Estimates, from a fitted model

# ML-estimated fundamental band gap [eV]; ML-estimated total thermal conductivity [W/(m K)]; ML-estimated Debye temperature Θ_D [kelvin]; ML-estimated volume modulus [GPa]
RbBP2O7 | 7.68 1.97 426 39.9
FeTlTe2 | 0.24 1.29 141 25.0
NaNi3O4 | 1.47 9.3 520 152
CsPS₂ | 2.93 1.08 143 12.6
AgYO2 | 3.69 6.7 304 116
Li₁.₈₅Na₀.₁₅ZnBr₄ | 5.36 0.86 179 19.0
Ba₈Hf₂Se₁₂.₉₆Br₀.₀₄ | 1.76 0.52 196 40.2
SiPdS₃ | 2.04 8.3 226 26.2
SnS₀.₇₄Se₀.₂₆ | 1.02 1.09 211 36.0
PbBr₄ | 2.12 0.55 102 11.3
La₂TiO₄(OH)₂ | 3.89 1.82 389 93
orthorhombic CsNdSiSe₄ (P2₁2₁2₁) | 2.74 0.68 166 21.2
LaAg(GeO4)2 | 2.80 2.57 323 79
Ba₀.₆₄Mn₁.₃₆C₂O₆ | 4.88 2.42 420 83
LiGdZnS₃ | 3.17 1.39 299 56
Ga₃Te₁.₇₅Se₁.₂₅ | 1.61 6.5 192 34.0